Surrogate-model predictions

LuMg(111) covered by BiTi8O7(010) / ML-estimated r2SCAN+rVV10 / work of interfacial separation: 1.9 J m⁻²
lithium niobate-structured LiTaO3(10−10)/Mg(0001) interface / ML-estimated r2SCAN+rVV10 (remark: this method failed a lab check: a work of adhesion's change between two substrates) / work of separation (WoS): 1.16 J m⁻²
orthorhombic SrZrO3(001) covered by KMgF3(100) / ML-estimated r2SCAN+rVV10 / work of interfacial separation: 1.24 J m⁻²
Pm-3m TmIn3(110) on P4/nmm ZrSiS(001) / ML-estimated r2SCAN+rVV10 / work of interfacial separation: 1.08 J m⁻²
monazite-structured LaPO4(001)/Zr(0001) interface / ML-estimated r2SCAN+rVV10 (remark: this method failed a lab check: a work of adhesion's change between two substrates) / work of separation (WoS): 1.5 J m⁻²
Ba5Nb4O15(0001) covered by hexagonal NbN(10-10) / ML-estimated r2SCAN+rVV10 (remark: this method failed a lab check: work of separation) / work of interfacial separation: 0.62 J m⁻²
BaSnF6(01-12) covered by Au(110) / ML-estimated r2SCAN+rVV10 (remark: this method failed a lab check: work of separation) / work of interfacial separation: 0.46 J m⁻²
AlGaN2(100) [wurtzite (11-20)] covered by Pd2B(101) / ML-estimated r2SCAN+rVV10 (remark: this method failed a lab check: work of separation) / work of interfacial separation: 2.14 J m⁻²
CaTiO3(100) covered by SrSn(111) / ML-estimated r2SCAN+rVV10 (remark: this method failed a lab check: work of separation) / work of interfacial separation: 1.18 J m⁻²
FeAs2(010) covered by IrO2(101) / ML-estimated r2SCAN+rVV10 (remark: this method failed a lab check: work of separation) / work of interfacial separation: 1.73 J m⁻²
NaF(100) covered by TaTe2(20-1) / ML-estimated r2SCAN+rVV10 (remark: this method failed a lab check: work of separation) / work of interfacial separation: 0.25 J m⁻²
CuGaSe2(110) covered by Ca3WO6(001) / ML-estimated r2SCAN+rVV10 / work of interfacial separation: 0.96 J m⁻²
ScAlN2(010) [wurtzite (10-10)] covered by W2C(010) / ML-estimated r2SCAN+rVV10 (remark: this method failed a lab check: work of separation) / work of interfacial separation: 3 J m⁻²
VB(010) covered by Mo2N(100) / ML-estimated r2SCAN+rVV10 / work of interfacial separation: 4.83 J m⁻²
TaMoN(001) covered by ThP(100) / ML-estimated r2SCAN+rVV10 / work of interfacial separation: 1.37 J m⁻²
Na3P(0001) covered by NbIr3(111) / ML-estimated r2SCAN+rVV10 (remark: this method failed a lab check: work of separation) / work of interfacial separation: 1.78 J m⁻²